Output of a DFT surrogate for materials that may not exist:

Formula; Space group; Functional; Formation energy with spin-orbit coupling [eV/atom]
SrAl2SnAs; #129; ML-r2SCAN meta-GGA; -0.49